These calculated values have been blurred a little, so none is exact.

Property: migration barrier for 3D diffusion; system: interstitial O (O_i) diffusion in boron nitride (F-43m, cubic, zinc-blende, neutral charge state); approximate r²SCAN value: about 1.8 eV.
For O migration by the interstitial mechanism in ZnTe (F-43m, zinc-blende, charge -2), approximate r²SCAN gives the migration barrier for 3D diffusion as 2.7 eV.
For interstitial H (H_i) diffusion in titanium disilicide (Fddd, orthorhombic, C54), the migration energy barrier along the [1 1 0] direction at the approximate r²SCAN level of theory is 0.5 eV.
What does approximate r²SCAN give for the migration energy barrier along the [0 0 1] direction of migration of the Sr_Hf–V_Hf pair in hafnia (Pca21, orthorhombic, polar orthorhombic, 6- charge state)? about 2.89 eV.
For interstitial Zn (Zn_i) diffusion in yttrium oxyfluoride (R-3m, rhombohedral, rhombohedral, 2+ charge state), the approximate HSE energy barrier for migration within the (0 0 1) plane is about 2.51 eV.
The predicted energy barrier for migration within the (0 0 1) plane for Cl migration by the vacancy mechanism in La2O3 (P-3m1, hexagonal, on O's site, paired with a vacancy of O, charge +1) (remark: If the spin changes on the way, to 2 unpaired electrons, the barrier in r2SCAN could be as low as 2.40 eV; If the spin changes on the way, to 2 unpaired electrons, the barrier in HSE06 could be as low as 2.57 eV), using approximate HSE, is 2.60 eV.
